To the reader: each result here is what a machine-learned model estimates the named functional would give, not a calculation or measurement. Some random noise has been added.

The predicted pair binding energy for the Cr adatom trapped at the Mo monovacancy in monolayer MoS2 (remark: all defects neutral), using surrogate HSE06, is 6.98 eV.
For reference, the surrogate HSE06 neutral-pair binding energy (positive when the pair is more stable than its separate neutral parts) for the first-neighbour pair formed by a single O vacancy and Li at a site normally held by Sr in tetragonal SrTiO3 is 2.97 eV.
For Cl occupying one N site directly beside Ta occupying one Al site in AlN (P63mc), surrogate HSE06 gives the binding energy (neutral pair relative to its separate neutral parts, positive if bound) as about -0.03 eV.
Using surrogate HSE06, we find that the defect-pair binding energy for the Fe_In substitutional defect in the first coordination shell of C on the In sublattice in zinc-blende InP (remark: all defects neutral) is 0.4 eV.
The predicted pair binding energy (neutral charge states, negative if unbound) for the Br-on-O substitution in the first coordination shell of an extra Ni atom between lattice sites in SrTiO3, using surrogate HSE06, is about -0.5 eV.
Q: What is the surrogate HSE06 pair stabilization energy (energy saved by combining two neutral defects into a neutral complex) for the Cu_Hf substitutional defect adjacent to a single N atom replacing O in polar orthorhombic HfO2? A: 1.0 eV.
Question: For the nearest-neighbour pair of the Pt-on-In substitution and a single Nb atom replacing In in InGaZnO4 (P2/m), what is the pairing energy (isolated neutral defects minus neutral pair, positive if bound) in surrogate HSE06? Answer: about 0.15 eV.
[surrogate HSE06] The pairing energy (isolated neutral defects minus neutral pair, positive if bound) for substitutional La on the B site and a single Pd interstitial in adjacent positions in the cubic BN lattice is 1.0 eV.
The predicted binding energy (cost of moving the two defects far apart, all species neutral) for the first-neighbour pair formed by a single F adatom and the W adatom in monolayer WSe2, using surrogate HSE06, is 2.5 eV.
When Zn substituting for Al adjacent to one vanadium atom in place of a host Al atom in θ-Al2O3 is treated with surrogate HSE06, the pairing energy (isolated neutral defects minus neutral pair, positive if bound) is 5.4 eV.
For reference, the surrogate HSE06 binding energy (cost of moving the two defects far apart, all species neutral) for substitutional Mo on the Zn site and Sr on the Zn sublattice in adjacent positions in the zinc-blende ZnSe lattice is about 0.6 eV.
Note that the surrogate HSE06 binding energy (neutral pair relative to its separate neutral parts, positive if bound) for a single Co interstitial paired with an interstitial F atom at nearest-neighbour distance in SiC (P63mc) is 2.5 eV.
The short answer is that the surrogate HSE06 binding energy (energy released when two neutral defects form a neutral pair) for an empty Al lattice site adjacent to one Co atom in place of a host Al atom in zinc-blende AlAs is 0.3 eV.
What does surrogate HSE06 give for the binding energy (energy released when two neutral defects form a neutral pair) of a complex of an interstitial S atom and Si on the O sublattice at nearest-neighbour separation in rhombohedral LaAlO3? 3.9 eV.
Going by surrogate HSE06, the association energy (energy released on pairing, with all species neutral) for an interstitial Ag atom next to the Br-on-Sb substitution in GaSb (F-43m) should be 0.3 eV.
The surrogate HSE06 value of the binding energy (energy released when two neutral defects form a neutral pair) for a single Cu atom replacing Y immediately neighbouring the Cu_i defect in Y2O3 is 5.7 eV.
